ML estimates for materials that may not exist (not first-principles results)

Calculations on SrAlAs (P3m1) with ML-r2SCAN and r2SCAN+rVV10 yield a static k value of 18.
With ML-r2SCAN meta-GGA, we obtain for LaAgTi2O6 (R32) a static k value of 119.
With ML-r2SCAN+U and HSE06, we obtain for Na2NiGe3F14 (Pbcn) a static k value of 5.7.
With ML-r2SCAN and r2SCAN+rVV10, we obtain for C15H23NO5 (P1) a static k value of 3.6.
Calculations on Ba2YPaO6 (Fm-3m) with ML-r2SCAN meta-GGA yield a static k value of 29.
With ML-r2SCAN meta-GGA, we obtain for SrLa5W2O12Cl5 (P-1) a static k value of 19.
Calculations on Tb4Sm2Hf2Mg2O15 (P-1) with ML-r2SCANh yield a static k value of 22.
With ML-r2SCAN meta-GGA, we obtain for strontium hypophosphite (Pbcm) a static k value of 5.3.
Calculations on Rb5Co2O4 (P-1) with ML-r2SCAN meta-GGA yield a static k value of 10.
Calculations on Al2TaV3O13 (C2/m) with ML-r2SCAN meta-GGA yield a static k value of 17.
Calculations on CuFeBP2O8(OH)2 (C2/c) with ML-r2SCAN+U and HSE06 yield a static k value of 8.
With ML-r2SCAN and HSE06, we obtain for barium chlorophosphate (Pmmn) a static k value of 11.
With ML-r2SCAN and PBEsol+U, we obtain for Ca2GeTeS (C2/m) a static k value of 16.
With ML-r2SCAN and r2SCAN+rVV10, we obtain for Tl4In5SbS9 (P3) a static k value of 25.
Calculations on Li2ScHfN3 (P21/m) with ML-r2SCANh yield a static k value of 37.
With ML-r2SCAN+U+rVV10 and HSE06, we obtain for MnTi2S6 (P-3m1) a static k value of 52.
Calculations on DyMgScSe4 (P-3m1) with ML-HSEsol yield a static k value of 13.
Calculations on Gd2HfSe5 (Pnma) with ML-r2SCAN, with HSE06's ε∞ yield a static k value of 19.
With ML-r2SCAN+rVV10, we obtain for CsBe2Cl5 (P21/m) a static k value of 4.7.
With ML-r2SCAN meta-GGA, we obtain for Ba2Y3Si2O8F5 (Pba2) a static k value of 11.
Calculations on Ba12ZrAl6O23 (Ccce) with ML-PBE0 yield a static k value of 19.
With ML-HSE06 hybrid DFT, we obtain for Dy2BeTiO6 (P21/c) a static k value of 26.
With ML-r2SCAN and r2SCAN+rVV10, we obtain for C8H10N4O5 (P-1) a static k value of 4.4.
Calculations on Cs2Ho5Ag3S10 (P-1) with ML-r2SCAN meta-GGA yield a static k value of 15.
With ML-r2SCAN meta-GGA, we obtain for NH4GeBO4 (Pna21) a static k value of 6.0.
Calculations on Bi4O5S (Cm) with ML-r2SCAN and r2SCAN+rVV10 yield a static k value of 48.
Calculations on KLiBa2Ge4Te (P-42m) with ML-r2SCAN+rVV10 and HSE06 yield a static k value of 13.
Calculations on Ni2Sb2O7 (Fd-3m) with ML-r2SCAN meta-GGA yield a static k value of 12.
Calculations on SrO3 (Aea2) with ML-r2SCAN meta-GGA yield a static k value of 9.
Calculations on Rb6Pu2PoO12 (Pbcm) with ML-r2SCAN+U and HSE06 yield a static k value of 11.
With ML-HSEsol, we obtain for Li2Hg3Fe2Se2Cl6 (P-1) a static k value of 9.
With ML-r2SCAN+U and HSE06, we obtain for LaMgCl5 (C2/c) a static k value of 9.